compound & symmetry & method & remark & result \\
\hline
BaCu(AsO$_{4}$)Br & P2$_{1}$2$_{1}$2$_{1}$ & ML-r²SCAN+U & - & net magnetization 0.059 T \\
Ge$_{2}$Pd$_{3}$PtSb$_{4}$ & P$\bar{4}$m2 & ML-DFT-r2SCAN & - & resistivity × MFP, worst axis 21.0 ×10⁻¹⁶ Ω m² \\
a-Ti$_{0.56}$W$_{0.35}$Ta$_{0.09}$O$_{2.395}$ & - & ML-r²SCAN+rVV10 & a learned potential made the glass & average coordination number of the cations 5.33 \\
CaPtInSe & C2/m & ML-DFT-r2SCAN & - & universal anisotropic index 0.99 \\
FeGa$_{2}$ & Fddd & ML-DFT-r2SCAN & - & C44 49.6 GPa \\
Ca$_{8}$Pd$_{2}$Ga & Cm & ML-DFT-r2SCAN & - & imaginary dielectric function ε$_{2}$ (interband only) at 1.25 eV 23.0 \\
Ca$_{2}$Pt$_{3}$CoSi$_{4}$ & P$\bar{4}$m2 & ML-DFT-r2SCAN & - & C13 111 GPa \\
LaAg$_{9}$Sn$_{2}$ & R$\bar{3}$m & ML-DFT-r2SCAN & - & ratio of absorption cross-section to particle volume for a small sphere suspended in water at wavelengths of 400 to 700 nm 19.7 μm²/μm³ \\